ML estimates for real and hypothetical materials.

Co3MnSb2P (P-1) by ML-HSE06 -> predicted energy band gap 0.00 eV
ZnCoS2 (P-4m2) by ML-HSE06 -> predicted energy band gap 2.99 eV
Zn4Y6Ge5O23 (P-6m2) by ML-HSE06 -> predicted energy band gap 4.28 eV
LiAl4O8H3 (P-1) by ML-G0W0 with spin-orbit coupling -> predicted energy band gap 9.41 eV
PuCa2AgF8 (I4/mmm) by ML-HSE06 -> predicted energy band gap 3.23 eV
Rh3PtCd3Tl3F22 (P-42m) by ML-HSE06 -> predicted energy band gap 3.35 eV
MoBi6Ag6S10Cl7 (P-1) by ML-HSE06 -> predicted energy band gap 1.66 eV
N14H18 (P21/c) by ML-HSE06 -> predicted energy band gap 5.81 eV